Surrogate-model predictions

compound	theory	remark	work of separation [J/m²]
P63/mmc Hf(10-10)/Pnma Ru4Si3(001) interface	ML-r²SCAN+rVV10	-	4.7
P6/mmm YB2(10-10) on Pbcn Mo2C(010)	ML-r²SCAN+rVV10	-	5.4
Fm-3m Pb(100)/Fm-3m Pd(111) interface	ML-r²SCAN+rVV10	-	2.8
P4/mbm Hf3Ge2(110)/Pm-3m K3OI(110) interface	ML-r²SCAN+rVV10	this method failed a lab check: work of separation	0.4